Machine-learning estimates, not calculations

Task: estimate the ML-estimated HSE06 result for the first-neighbour pair formed by interstitial Na and O at a site normally held by Ce in fluorite CeO2 (remark: shallow levels aren't counted).
Answer: ε(+2/+1) above the valence band maximum 1.28 eV

Q: What does ML-HSE06 give for the Zn_Zr-V_O pair in HfZrO4 [Pc] (an ordered alloy) (remark: shallow levels aren't counted)?
A: The ε(+2/0) − E_V is 0.94 eV.

Q: What does ML-HSE06 give for a single Mg atom replacing Hf in the first coordination shell of one Lu atom in place of a host Hf atom in monoclinic HfO2 (remark: shallow levels aren't counted)?
A: The transition level above valence band (0/-1) is 0.94 eV.

Q: What does ML-HSE06 give for one Si atom in place of a host B atom immediately neighbouring one Cu atom in an interstitial position in BN [F-43m] (remark: shallow levels aren't counted)?
A: The thermodynamic charge transition level (+3/+2) from the valence band is 0.37 eV.

Task: estimate the ML-HSE06 result for an interstitial Mn atom adjacent to Sc at a site normally held by Al in wurtzite AlN (remark: shallow levels aren't counted).
Answer: ε(+3/+2) above the valence band maximum 0.66 eV

Task: estimate the ML-HSE06 result for the Sn_C-V_Si complex in 4H-SiC [P63mc] (remark: shallow levels aren't counted).
Answer: 0/-1 charge-state transition energy above the VBM 1.61 eV

Q: What does estimated HSE06 give for the S-on-O substitution with F at an interstitial site as its nearest neighbour in low quartz (SiO2) (remark: shallow levels aren't counted)?
A: The thermodynamic charge transition level (0/-1) from the valence band is 3.44 eV.

Task: estimate the ML-HSE06 result for the Lu_Al-Y_Al complex in α-Al2O3 (remark: shallow levels aren't counted).
Answer: +2/+1 level, VBM-referenced 0.15 eV

Task: estimate the ML-estimated HSE06 result for the 1NN complex of In at a site normally held by W with substitutional Fe on the W site in bulk 2H-WSe2 (remark: shallow levels aren't counted).
Answer: transition level above valence band (-1/-2) 0.63 eV

Q: What does estimated HSE06 give for Cu at a site normally held by Mo adjacent to one Na atom in an interstitial position in 2H-MoS2 [P63/mmc] (remark: shallow levels aren't counted)?
A: The transition level above valence band (-1/-2) is 0.79 eV.

Q: What does surrogate HSE06 give for substitutional Fe on the In sublattice next to Fe replacing an In atom in InGaZnO4 [P2/m] (an ordered alloy) (remark: shallow levels aren't counted)?
A: The transition level above valence band (+2/+1) is 0.09 eV.

Task: estimate the estimated HSE06 result for In substituting for La next to Mg at an Al site in rhombohedral LaAlO3 (remark: shallow levels aren't counted).
Answer: +2/+1 thermodynamic level (from VBM) 0.05 eV

Q: What does surrogate HSE06 give for a single Sc atom replacing Zr and an extra Ni atom between lattice sites side by side in monoclinic ZrO2 (remark: shallow levels aren't counted)?
A: The ε(+2/+1) above the valence band maximum is 1.18 eV.

Q: What does estimated HSE06 give for the first-neighbour pair formed by a single Li atom replacing Ga and one Ta atom in place of a host Ga atom in wurtzite GaN [P63mc] (remark: shallow levels aren't counted)?
A: The +1/0 ionization level above the VBM is 0.39 eV.

Q: What does surrogate HSE06 give for the Fe_In-Hf_In pair in bixbyite In2O3 (remark: shallow levels aren't counted)?
A: The position of the +2/+1 level above the VBM is 0.24 eV.

Q: What does ML-predicted HSE06 give for a complex of an empty Si lattice site and a single Fe interstitial at nearest-neighbour separation in zircon, ZrSiO4 (remark: shallow levels aren't counted)?
A: The thermodynamic charge transition level (-1/-2) from the valence band is 3.33 eV.